LuTaO4 in P4/nbm / ML-r²SCAN shifted to the HSE06 gap / reciprocal dispersive power: 42.9
Zr₂Sc₄Al₃Ga₆Rh₃ in Cmmm, No. 65 / ML-r2SCAN meta-GGA / ε_2^inter(5 eV): 10.3
SrAg₂As₂O₇ in C2, No. 5 / ML-r²SCAN+U / C44: 18.0 GPa
ordered Ba₁.₅Sr₀.₅TaCrO₆ in P2/m, No. 10 / ML-r²SCAN+U shifted to the HSE06 gap / direct-transition absorption onset at α = 10 × 10⁴ cm⁻¹: 4.75 eV
Y₆Rh₂Ga in Immm, No. 71 / ML-r2SCAN meta-GGA / λ × ρ_0: 38.4 ×10⁻¹⁶ Ω m²
BaMnCl₆ in C2/c, No. 15 / ML-r²SCAN+U+rVV10 / magnetisation μ_0M: 0.183 T
PdSb₂/Ge (110) / ML-r²SCAN with HSE06 band edges (remark: this method failed a lab check) / hole injection barrier: -0.04 eV
Mg₈MnIr₂ in C2/m, No. 12 / ML-r2SCAN meta-GGA / unscreened intraband plasma energy: 3.35 eV
NaCuIn2Te4 in C2/c / ML-r²SCAN+rVV10 / E_form (SOC): -0.50 eV/atom
Yb₅Rh₄Pd in P4/mmm, No. 123 / ML-r2SCAN meta-GGA / ħω_p,min: 2.95 eV
BaCdSe2 in Pnma, at 300 K / ML-r2SCAN meta-GGA / lattice thermal diffusivity α_L: 0.56 mm²/s
YPt₃Cu₄ in I4/mmm, No. 139 / ML-r2SCAN meta-GGA / reflectance at a wavelength of 550 nm: 55.3 %